Crystal & Symmetry & System & Functional & Remark & Result \\
\hline
Ca$_{2}$NH & Fd-3m & point defect v$_{\mathrm{H}}$ & ML-r²SCAN with HSE06 band edges & further charges may be stable & acceptor ionization energy (-/0) 2.37 eV \\
Al$_{0.7}$Sr$_{0.3}$O$_{0.98}$N$_{0.25}$ gate dielectric on GaN & - & - & ML-r²SCAN with hybrid band edges & a learned potential made the glass; this method failed a lab check & conduction-edge offset (Al$_{0.7}$Sr$_{0.3}$O$_{0.98}$N$_{0.25}$ relative to GaN) 1.87 eV \\
MoNb on amorphous HfO2 & - & - & ML-r2SCAN & a learned potential made the glass & unrelaxed W$_{sep}$ 2.83 J/m^2 \\
CaNiO$_{3}$ & P6$_{3}$/mmc & point defect v$_{\mathrm{Ca}}$, at the allowed chemical potentials that minimize its formation energy & ML-r²SCAN with HSE06 band edges & further charges may be stable & defect formation energy at mid-gap 3.34 eV \\
CaAg$_{2}$HgF$_{6}$ & P2$_{1}$/m & - & ML-r2SCAN & - & estimated E$_{g}$ 1.20 eV \\
Ni7Zn3O10 & Cmmm & - & ML-HSE06 & - & estimated E$_{g}$ 3.58 eV \\
Hg$_{2}$SiTe$_{4}$ & I-42m & - & ML-r²SCAN+rVV10 & - & electron band mass 0.168 m₀ \\
NbAl$_{3}$/SiGe(110) & - & - & ML-r²SCAN with HSE06 band edges & this method failed a lab check & electron barrier height 0.59 eV \\
Rb$_{4}$Zr$_{4}$Cu$_{4}$Se$_{3}$S$_{9}$ & Pmmm & (010) facet & ML-r2SCAN & - & surface energy γ 0.32 J/m^2 \\
amorphous Si$_{0.86}$B$_{0.08}$Ga$_{0.06}$O$_{1.93}$ & - & - & ML-r²SCAN+rVV10 & a learned potential made the glass & tensile modulus 61 GPa \\
Si$_{2}$RuPtO$_{8}$ & Imm2 & - & ML-r2SCAN & - & formation enthalpy -1.84 eV/atom \\
amorphous As$_{13}$Ge$_{30}$Se$_{57}$ & - & - & ML-HSE06 & a learned potential made the glass & estimated gap without tail states 2.06 eV \\